Machine-learning estimates, not calculations

Compound; Space group; Case; Method; Remark; Result
ZnO; P63mc; migration of interstitial fluorine, wurtzite, charge +1; estimated HSE06; -; migration barrier 1.82 eV
TiC; Fm-3m; nitrogen hopping via vacancies, rock-salt, on Ti's site, paired with a vacancy of Ti; ML-r2SCAN; -; kinetic barrier to long-range diffusion 5.37 eV
tetragonal SrTiO3; -; Cr atom at an interstitial site beside Fe replacing a Ti atom; ML-predicted HSE06; shallow levels aren't counted; depth of the +3/+2 level below the CBM 2.72 eV
4H-SiC; -; substitutional Ge on the C sublattice beside Al substituting for C; ML-estimated HSE06; shallow levels aren't counted; position of the +1/0 level above the VBM 1.16 eV
wurtzite GaN; P63mc; complex of Na substituting for Ga and Sn at a Ga site; estimated HSE06; -; energy lowering upon pairing, Na_Ga(0) + Sn_Ga(+1) → Na_Ga–Sn_Ga(+1) 0.26 eV
HfZrO4; Pc; In_Hf-Li_Hf pair, an ordered alloy; ML-HSE06; shallow levels aren't counted; location of ε(0/-1) above the valence band edge 1.12 eV
zinc-blende GaP; -; Be on Ga's site next to Te on P's site; ML-estimated HSE06; -; binding energy (positive if they attract) (Be_Ga(-1) + Te_P(+1) → Be_Ga–Te_P(0)) 0.7 eV
rutile SnO2; -; In in place of one Sn atom paired with In at a Sn site; estimated HSE06; -; binding energy (positive if they attract) (In_Sn(-1) + In_Sn(-1) → In_Sn–In_Sn(-2)) -0.39 eV
cubic BN; -; first-neighbour pair formed by one Mg atom in place of a host B atom and Ca occupying one B site; estimated HSE06; -; energy released by the reaction Ca_B(+1) + Mg_B(+1) → Ca_B–Mg_B(+2) 1.43 eV
GeO2; P3121; interstitial Br atoms in the +3 charge state, α-quartz; ML-estimated r2SCAN; -; kinetic barrier to long-range diffusion 1.11 eV
bixbyite In2O3; Ia-3; Mg on In's site next to Te on O's site; ML-predicted HSE06; shallow levels aren't counted; E_C − ε(+3/+1) 1.27 eV
zinc-blende GaAs; F-43m; interstitial Li next to the Ta_Ga substitutional defect; ML-HSE06; -; binding energy at E_F = mid-gap -0.09 eV
rock-salt MgO; -; C_i interstitial beside an aluminum atom occupying a magnesium site; ML-HSE06; -; binding energy for Al_Mg(+1) + C_i(-1) → Al_Mg–C_i(0) 1 eV
zinc-blende ZnTe; -; hydrogen atom at an interstitial site beside a carbon atom occupying a zinc site; ML-predicted HSE06; -; binding energy for all-neutral constituents 2.36 eV
ferroelectric orthorhombic HfO2; -; B in place of one Hf atom next to substitutional Ti on the Hf sublattice; surrogate HSE06; -; binding energy of the complex formed via B_Hf(-1) + Ti_Hf(0) → B_Hf–Ti_Hf(-1) 0.41 eV
θ-Al2O3; -; Te_O-H_i complex; surrogate HSE06; shallow levels aren't counted; transition level below conduction band (+1/-1) 2.12 eV
β-Si3N4; -; Ta on the Si sublattice and La substituting for Si side by side; ML-predicted HSE06; shallow levels aren't counted; thermodynamic charge transition level (+1/0) from the valence band 0.82 eV
litharge-type SnO; -; interstitial N atom in the first coordination shell of the C-on-O substitution; estimated HSE06; -; binding energy for C_O(+4) + N_i(+1) + e⁻ → C_O–N_i(+4) 2.62 eV
bulk 2H-WS2; -; first-neighbour pair formed by Cl occupying one S site and the Zr_W substitutional defect; estimated HSE06; -; binding energy at E_F = mid-gap 1.52 eV
TiN; Fm-3m; Cd on the N site paired with a N vacancy, rock-salt; ML-estimated r2SCAN; -; migration enthalpy 3.54 eV
C; Fd-3m; Au atom occupying a C site next to Sb replacing a C atom; estimated HSE06; -; fixed-charge binding energy (q = -2) 3.65 eV
ZrSiO4; I41/amd; Zn on Si's site next to a vacancy of Si; ML-HSE06; shallow levels aren't counted; -3/-6 charge-state transition energy above the VBM 3.55 eV
bixbyite Y2O3; -; one P atom in place of a host O atom paired with a single Ti atom replacing Y at nearest-neighbour distance; ML-HSE06; shallow levels aren't counted; E(+2/0) − E_VBM 2.47 eV
zircon-type HfSiO4; -; Ba on Si's site next to Ge on Hf's site; ML-predicted HSE06; -; binding energy (positive if they attract) (Ba_Si(+1) + Ge_Hf(0) → Ba_Si–Ge_Hf(+1)) 1.65 eV
α-quartz SiO2; P3221; niobium replacing a silicon atom next to interstitial hydrogen; surrogate HSE06; -; fixed-charge binding energy (q = -1) 1.2 eV
wurtzite AlN; P63mc; Te on N's site next to Ti on Al's site; ML-HSE06; shallow levels aren't counted; position of the 0/-1 level above the VBM 5.51 eV
CaF2; -; Y_Ca–V_Ca complex, q = -1, fluorite-type; ML-estimated HSE06; -; migration barrier 2.78 eV
m-ZrO2; -; nearest-neighbor pair of Nb substituting for Zr and In substituting for Zr; estimated HSE06; shallow levels aren't counted; ε(-1/-2) above the valence band maximum 4.63 eV
BeO; -; N interstitial in the +3 charge state, wurtzite; ML-predicted r2SCAN; -; long-range migration barrier 2.24 eV
hexagonal La2O3; P-3m1; extra Co atom between lattice sites with C at a site normally held by La as its nearest neighbour; ML-predicted HSE06; shallow levels aren't counted; transition level above valence band (-3/-4) 4.25 eV
Y3Al5O12; -; Mo_i [+1], garnet; ML-r2SCAN; -; kinetic barrier to long-range diffusion 1.04 eV
germanium; -; N substituting for Ge immediately neighbouring one Zn atom in place of a host Ge atom; ML-estimated HSE06; -; pair binding energy at total charge -1 1.41 eV